Machine-learning estimates for real and hypothetical materials (not simulated directly):

[ML-r2SCAN+rVV10 with HSE06 band edges] Pm-3m LaMg (100) contact to Pn-3m Cu2O (110) (remark: this method failed a lab check): barrier height Φ_Bn = 0.43 eV
[ML-r2SCAN+rVV10 with HSE06 band edges] P213 RhSi(111) on F-43m AlSb(110) (remark: this method failed a lab check): barrier height Φ_Bn = 1.03 eV
[ML-r2SCAN+rVV10 with HSE06 band edges] P6/mmm LaZn5 (11-21) contact to C2/m As2Te3 (001) (remark: this method failed a lab check): barrier height Φ_Bn = 0.14 eV
[ML-r2SCAN+rVV10 with HSE06 band edges] C2/m TaAs2 (10-1) contact to P-3m1 Nd2O2Se (0001) (remark: this method failed a lab check; 4f levels left out): barrier height Φ_Bn = 1.62 eV
[ML-r2SCAN+rVV10 with HSE06 band edges] Pnnm CuSe2(010) on I41/amd TiO2(112) (remark: this method failed a lab check): barrier height Φ_Bn = 0.59 eV
[ML-r2SCAN+rVV10 with HSE06 band edges] P4/mmm NbIr (110) contact to Fd-3m MgAl2O4 (100) (remark: this method failed a lab check): barrier height Φ_Bn = 2.87 eV
[ML-r2SCAN+rVV10 with HSE06 band edges] Fm-3m CoSi2(111) on P4/nmm BaHfN2(001) (remark: this method failed a lab check): barrier height Φ_Bn = 1.85 eV
[ML-r2SCAN+rVV10 with HSE06 band edges] Im-3m W(110) on R-3c RhF3(01-12) (remark: this method failed a lab check): barrier height Φ_Bn = 1.54 eV
[ML-r2SCAN+rVV10 with HSE06 band edges] Fm-3m Ac (100) contact to Fm-3m SrO (100) (remark: this method failed a lab check): barrier height Φ_Bn = 0.43 eV
[ML-r2SCAN+rVV10 with HSE06 band edges] Fd-3m PrMg2(111) on R-3m Bi2Se3(0001) (remark: this method failed a lab check; 4f levels left out): barrier height Φ_Bn = -0.61 eV
[ML-r2SCAN+rVV10 with HSE06 band edges] P-3m1 Ta2C(0001) on P-31m PbSb2O6(10-11) (remark: this method failed a lab check): barrier height Φ_Bn = 0.56 eV
[ML-r2SCAN+rVV10 with HSE06 band edges] Pm-3m PrB6 (111) contact to I4_1/amd TiO2 (101) (remark: this method failed a lab check; 4f levels left out): barrier height Φ_Bn = 0.12 eV
[ML-r2SCAN+rVV10 with HSE06 band edges] Fm-3m Pd (110) contact to P6_3mc AlN (10-10), coincidence cell 2 (remark: this method failed a lab check): barrier height Φ_Bn = 3.52 eV
[ML-r2SCAN+rVV10 with HSE06 band edges] Fm-3m TiN (100) contact to I-42d ZnGeAs2 (110) (remark: this method failed a lab check): barrier height Φ_Bn = 0.79 eV
[ML-r2SCAN+rVV10 with HSE06 band edges] Pm-3n Mo3Ge (100) contact to Pna2_1 MgGeN2 (100) (remark: this method failed a lab check): barrier height Φ_Bn = 1.72 eV
[ML-r2SCAN+rVV10 with HSE06 band edges] Cmcm CaAg (010) contact to F-43m BeTe (100), coincidence cell 2 (remark: this method failed a lab check): barrier height Φ_Bn = 1.06 eV
[ML-r2SCAN+rVV10 with HSE06 band edges] Fm-3m Au (111) contact to C2/c PrNbO4 (010) (remark: this method failed a lab check; 4f levels left out): barrier height Φ_Bn = 1.77 eV
[ML-r2SCAN+rVV10 with HSE06 band edges] Fm-3m Rh(100) on R-3c LaAlO3(10-14) (remark: this method failed a lab check): barrier height Φ_Bn = 1.93 eV
[ML-r2SCAN+rVV10 with HSE06 band edges] P-6m2 MoP (10-10) contact to P-3m1 MgAl2C2 (10-11) (remark: this method failed a lab check): barrier height Φ_Bn = 1.72 eV
[ML-r2SCAN+rVV10 with HSE06 band edges] P2_13 CoSi (110) contact to R-3m NaLuS2 (10-14) (remark: this method failed a lab check): barrier height Φ_Bn = 1.24 eV
[ML-r2SCAN+rVV10 with HSE06 band edges] I4/mcm TiSb2 (101) contact to I4/mmm Dy2O2Te (103) (remark: this method failed a lab check; 4f levels left out): barrier height Φ_Bn = 0.55 eV
[ML-r2SCAN+rVV10 with HSE06 band edges] Fm-3m Ir (100) contact to Cmcm YBO3 (100) (remark: this method failed a lab check): barrier height Φ_Bn = 3.67 eV
[ML-r2SCAN+rVV10 with HSE06 band edges] Pm-3n Nb3Ge (110) contact to Fm-3m PbS (100) (remark: this method failed a lab check): barrier height Φ_Bn = 0.15 eV
[ML-r2SCAN+rVV10 with HSE06 band edges] P63/mmc Ti2GaC(0001) on I4/mmm Ba2ZrS4(001) (remark: this method failed a lab check): barrier height Φ_Bn = -1.07 eV
[ML-r2SCAN+rVV10 with HSE06 band edges] Pm-3m FeCo (110) contact to I4_1/a BaAu2O4 (110) (remark: this method failed a lab check): barrier height Φ_Bn = 1.23 eV
[ML-r2SCAN+rVV10 with HSE06 band edges] Imm2 Cu2GeTe3(010) on F-43m GaSb(100) (remark: this method failed a lab check): barrier height Φ_Bn = 0.65 eV
[ML-r2SCAN+rVV10 with HSE06 band edges] P63/mcm Nb5N6(10-12) on I-42d MgGeAs2(110) (remark: this method failed a lab check): barrier height Φ_Bn = 0.76 eV
[ML-r2SCAN+rVV10 with HSE06 band edges] Pnma ZrPtGe (100) contact to Fm-3m K2SiF6 (111) (remark: this method failed a lab check): barrier height Φ_Bn = 1.92 eV
[ML-r2SCAN+rVV10 with HSE06 band edges] Im-3m Nb(110) on I-42m Cu2CdGeSe4(001) (remark: this method failed a lab check): barrier height Φ_Bn = 0.38 eV
[ML-r2SCAN+rVV10 with HSE06 band edges] I4/mcm CuAl2(101) on Pn-3m Ag2O(110) (remark: this method failed a lab check): barrier height Φ_Bn = 0.01 eV
[ML-r2SCAN+rVV10 with HSE06 band edges] Fm-3m PaAs (100) contact to Aea2 Si2CN4 (100) (remark: this method failed a lab check): barrier height Φ_Bn = 2.78 eV
[ML-r2SCAN+rVV10 with HSE06 band edges] P6_3/mmc Tl (10-11) contact to F-43m GaN (110) (remark: this method failed a lab check): barrier height Φ_Bn = 0.93 eV